Surrogate-model predictions

surrogate DFT-HSE06 predicts that a S-for-O substitution paired with a Ti-for-Sc substitution in cubic Sc$_{2}$O$_{3}$ has a binding energy of the complex (positive means attraction) for (S$_\text{O}$-Ti$_\text{Sc}$)[3+] formed from S$_\text{O}$[2+] + Ti$_\text{Sc}$[1+] of -0.08 eV.

estimated DFT-HSE06 predicts that a Te-for-O substitution paired with the Si self-interstitial in α-quartz SiO$_{2}$ [P3$_{2}$21] has a binding energy of the complex (positive means attraction) for (Te$_\text{O}$-Si$_\text{i}$)[0] formed from Te$_\text{O}$[0] + Si$_\text{i}$[0] of 1.42 eV.

estimated DFT-HSE06 gives a Li interstitial paired with a Ni interstitial in sapphire (Al$_{2}$O$_{3}$) a binding energy of the complex (positive means attraction) for (Li$_\text{i}$-Ni$_\text{i}$)[1+] formed from Li$_\text{i}$[1+] + Ni$_\text{i}$[0] of 0.3 eV.

surrogate DFT-HSE06 gives La on In's site next to interstitial H in zinc-blende InP [F-43m] a binding energy of the complex (positive means attraction) for E$_{F}$ at midgap of 0.27 eV.

ML-DFT-HSE06 predicts that a Mg-for-Hf substitution paired with antisite O on the Hf sublattice in baddeleyite-type HfO$_{2}$ has a binding energy of the complex (positive means attraction) for (Mg$_\text{Hf}$-O$_\text{Hf}$)[2+] formed from Mg$_\text{Hf}$[0] + O$_\text{Hf}$[2+] of 1.23 eV.

ML-predicted DFT-HSE06 predicts that C on Zr's site next to Sn on Zr's site in monoclinic ZrO2 [P21/c] has a binding energy of the complex (positive means attraction) for (C$_\text{Zr}$-Sn$_\text{Zr}$)[2-] formed from C$_\text{Zr}$[2-] + Sn$_\text{Zr}$[0] of 0.85 eV.

ML-predicted DFT-HSE06 predicts that a Ta-for-Si substitution paired with a vanadium interstitial in β-Si$_{3}$N$_{4}$ has a binding energy of the complex (positive means attraction) for (Ta$_\text{Si}$-vanadium$_\text{i}$)[3+] formed from Ta$_\text{Si}$[1+] + vanadium$_\text{i}$[2+] of -0.96 eV.

surrogate DFT-HSE06 predicts that a Mg-for-W substitution paired with a Sr-for-W substitution in 2H-WSe$_{2}$ has a binding energy of the complex (positive means attraction) for neutral defects of 1.98 eV.

ML-DFT-HSE06 predicts that a La-for-In substitution paired with a Na interstitial in bixbyite In$_{2}$O$_{3}$ [Ia$\bar{3}$] has a binding energy of the complex (positive means attraction) for E$_{F}$ at the CBM of 0.08 eV.

ML-DFT-HSE06 gives a substitutional Ag impurity paired with a C interstitial in Si a binding energy of the complex (positive means attraction) for (Ag$_\text{Si}$-C$_\text{i}$)[2-] formed from Ag$_\text{Si}$[1-] + C$_\text{i}$[1-] of 1.48 eV.

ML-predicted DFT-HSE06 predicts that a La-for-Al substitution paired with a Mn-for-Al substitution in AlN has a binding energy of the complex (positive means attraction) for (La$_\text{Al}$-Mn$_\text{Al}$)[1-] formed from La$_\text{Al}$[0] + Mn$_\text{Al}$[1-] of 0.11 eV.

ML-predicted DFT-HSE06 predicts that Sn on Ge's site next to interstitial vanadium (V, which isn't a vacancy) in zinc-blende SiGe [F-43m] (an ordered alloy) has a binding energy of the complex (positive means attraction) for (Sn$_\text{Ge}$-vanadium$_\text{i}$)[0] formed from Sn$_\text{Ge}$[0] + vanadium$_\text{i}$[0] of 0.14 eV.

surrogate DFT-HSE06 predicts that a Re-for-Zr substitution paired with a Ti-for-Zr substitution in ordered Hf$_{0.5}$Zr$_{0.5}$O$_{2}$ [Pc] (alloy in an ordered configuration) has a binding energy of the complex (positive means attraction) for neutral defects of 0.13 eV.

ML-estimated DFT-HSE06 gives a vacancy of O next to interstitial Co in rhombohedral LaAlO3 [R-3c] a binding energy of the complex (positive means attraction) for E$_{F}$ at the VBM of -0.46 eV.

ML-DFT-HSE06 gives a F-for-S substitution paired with a Ta-for-W substitution in tungstenite (WS$_{2}$) [P6$_{3}$/mmc] a binding energy of the complex (positive means attraction) for (F$_\text{S}$-Ta$_\text{W}$)[0] formed from F$_\text{S}$[1+] + Ta$_\text{W}$[1-] of 0.96 eV.

ML-DFT-HSE06 predicts that As on Ga's site next to a vacancy of Ga in zinc-blende GaAs [F-43m] has a binding energy of the complex (positive means attraction) for (As$_\text{Ga}$-V$_\text{Ga}$)[1+] formed from As$_\text{Ga}$[2+] + V$_\text{Ga}$[1-] of 0.99 eV.